Approximate values from a learned model for known or invented materials (not first-principles results)

compound, space group, case, theory, remark, result
amorphous Si57Y43 oxynitride with 40% N, -, -, ML-r²SCAN with HSE06's shift, a learned potential made the glass; this method failed a lab check, refractive index at 633 nm 1.944
Tl4ZnTeO6, "P-1, no. 2", -, ML-DFT-r2SCAN, -, gap slope with pressure -72 meV/GPa
Hf7Ir2C6, "P-3m1, no. 164", -, ML-DFT-r2SCAN, -, density 14.0 g/cm³
SSr5Ag6, "Cmmm, no. 65", -, ML-DFT-r2SCAN, -, colour CIELAB (L*) 73.6
PrAlS3, "R-3c, no. 167", -, ML-DFT-r2SCAN, -, mean longitudinal polar phonon 36.1 meV
La2ZrSe5, "Pnma, no. 62", -, ML-DFT-HSE06, -, reflectance below the gap 0.249
YInGa, "F-43m, no. 216", -, ML-DFT-r2SCAN, -, density 6.27 g/cm³
Zr3SnN, "Cmcm, no. 63", -, ML-DFT-r2SCAN, -, interband ε2 (2 eV) 16.8
sodium peroxide, "I213, no. 199", -, ML-DFT-r2SCAN, -, estimated least direct gap slope with log volume -3.34 eV
Ba12F5In, "C2/m, no. 12", -, ML-r²SCAN+rVV10, -, highest plasma frequency 1.32 eV
La4OsNI2, P2/m, -, ML-r²SCAN+rVV10, -, reflectance (633 nm) 29.5 %
MnSn4Se5, I4, -, ML-r²SCAN+rVV10, -, log moment slope with log volume 0.15
Mg6AgAs16N3, "Fmm2, no. 42", -, ML-r²SCAN+rVV10 and r²SCAN, -, electron polaron binding 12 meV
Zn0.375Mg0.625S0.5625Te0.4375/In0.125Al0.1875Ga0.6875As heterojunction grown on In0.75Al0.25As(001), -, -, ML-HSE06 + spin-orbit coupling, -, estimated first layer's gap 2.42 eV
Ag2V(PO4)F2, "Pna21, no. 33", -, ML-r²SCAN+U, -, density 5.04 g/cm³
Ba4TcMoO8, Cmmm, at 300 K, ML-r²SCAN+U, -, tunnelling percent of conductivity 7.4